Estimated by a model fitted to DFT

β-Ga2O3, Zr replacing a Ga atom paired with a F interstitial / surrogate HSE06 / binding energy of the pair in charge state +1 0.45 eV
Ge-I, C substituting for Ge next to a Te atom occupying a Ge site / surrogate HSE06 / binding energy for C_Ge(0) + Te_Ge(+2) + e⁻ → C_Ge–Te_Ge(+1) 0.17 eV
MgO (space group Fm-3m), one Cu atom in place of a host Mg atom immediately neighbouring one Ga atom in place of a host Mg atom / ML-estimated HSE06 / binding energy (positive if they attract) (Fermi level at mid-gap) 0.16 eV
rhombohedral LaAlO3 (space group R-3c), extra, interstitial Li atom beside a Ca atom occupying a La site / ML-HSE06 / binding energy (positive if they attract) (Fermi level at the conduction band's bottom) 0.37 eV
wurtzite ZnO (space group P63mc), Cl_O-Zn_i complex / ML-predicted HSE06 / binding energy (positive if they attract) (Cl_O(+1) + Zn_i(+2) → Cl_O–Zn_i(+3)) -1.07 eV
wurtzite AlN (space group P63mc), Co atom at an interstitial site beside Mn at an Al site / estimated HSE06 / binding energy (attraction positive) for Mn_Al(+1) + Co_i(+2) → Mn_Al–Co_i(+3) -0.38 eV
bulk 2H-MoS2, Ba substituting for Mo paired with a vacancy left by a missing S atom at nearest-neighbour distance / estimated HSE06 / defect-pair binding energy for Ba_Mo(0) + v_S(0) → Ba_Mo–v_S(0) 1.77 eV
monoclinic HfO2 (space group P21/c), substitutional Sc on the Hf sublattice paired with interstitial Na / ML-estimated HSE06 / binding energy for all-neutral constituents 5.48 eV
zinc-blende ZnS (space group F-43m), S monovacancy immediately neighbouring Hf on the Zn sublattice / ML-HSE06 / binding energy for Hf_Zn(+1) + v_S(0) → Hf_Zn–v_S(+1) 1.24 eV
hexagonal BN, Nb_B-Sn_B complex / surrogate HSE06 / energy gain upon Nb_B(0) + Sn_B(+1) → Nb_B–Sn_B(+1) 0.82 eV
4H-SiC (space group P63mc), Ge on C's site next to vanadium (V, which isn't a vacancy) on Si's site / surrogate HSE06 / binding energy (positive if they attract) (Ge_C(0) + vanadium_Si(+1) → Ge_C–vanadium_Si(+1)) 0.78 eV
rutile SnO2 (space group P42/mnm), one Sc atom in place of a host Sn atom and one Na atom in place of a host Sn atom side by side / estimated HSE06 / binding energy (positive if they attract) (Na_Sn(-1) + Sc_Sn(-1) → Na_Sn–Sc_Sn(-2)) 0.5 eV
Si-I, substitutional beryllium on the silicon sublattice beside boron in place of one silicon atom / ML-HSE06 / binding energy, neutral complex from neutral partners -0.11 eV
InGaZnO4 (space group P2/m), nearest-neighbor pair of a Zr atom occupying a Ga site and La at a Ga site, an ordered alloy / ML-estimated HSE06 / binding energy, neutral complex from neutral partners 0.19 eV
wurtzite BeO, nearest-neighbor pair of Sb on the Be site and Li replacing a Be atom / estimated HSE06 / binding energy (positive if they attract) (Li_Be(-1) + Sb_Be(+3) → Li_Be–Sb_Be(+2)) 1.78 eV
θ-Al2O3, Ge on Al's site next to Te on O's site / ML-HSE06 / complex binding energy for total charge +2 -0.29 eV
zinc-blende GaAs (space group F-43m), extra Fe atom between lattice sites in the first coordination shell of F occupying one As site / ML-estimated HSE06 / fixed-charge binding energy (q = -2) 1.03 eV
zinc-blende InP (space group F-43m), nearest-neighbour configuration of Cd at a site normally held by In and Fe at an interstitial site / ML-estimated HSE06 / binding energy for all-neutral constituents 1.5 eV
HfZrO4 (space group Pc), Fe on the Hf sublattice and substitutional P on the Hf site on neighbouring sites, an ordered alloy / estimated HSE06 / fixed-charge binding energy for Fe_Hf(0) + P_Hf(+1) → Fe_Hf–P_Hf(+1) 0.33 eV
β-Si3N4 (space group P63/m), vacancy left by a missing Si atom adjacent to Hf on the Si sublattice / surrogate HSE06 / binding energy (positive if they attract) (Fermi level at the conduction band's bottom) -0.36 eV
cubic Sc2O3 (space group Ia-3), Cu_Sc-Be_i pair / surrogate HSE06 / complex binding energy, Cu_Sc(0) + Be_i(+2) → Cu_Sc–Be_i(+2) 0.82 eV
Si2N2O (space group Cmc21), Ag substituting for Si next to B on the Si site / ML-predicted HSE06 / binding energy (positive if they attract) (Ag_Si(-1) + B_Si(-1) → Ag_Si–B_Si(-2)) 0.27 eV
zinc-blende ZnSe (space group F-43m), extra Co atom between lattice sites directly beside an extra Na atom between lattice sites / estimated HSE06 / neutral binding energy 0.19 eV
zinc-blende GaSb, P_Ga-F_i pair / surrogate HSE06 / binding energy (positive if they attract) (P_Ga(0) + F_i(-1) → P_Ga–F_i(-1)) 0.34 eV